Estimates from a network trained on simulations for possibly hypothetical materials (not calculations):

Formula & Space group & System & Method & Remark & Result \\
\hline
Sr3PtO4 & C2/m & at 300 K & ML-r2SCAN+U & - & isotopically pure κ$_{ph}$ 4.5 W/(m·K) \\
SrZrₓHf₁₋ₓO₃ (x = 0.75)–BaTiO₃ heterointerface, (001) orientation, at the in-plane lattice constant of BiAl₀.₇₅Sc₀.₂₅O₃ & - & - & an ML model of a dielectric-dependent hybrid with spin–orbit coupling & this method failed a lab check & conduction band discontinuity ΔE$_{c}$ (positive if higher in the second layer) -1.95 eV \\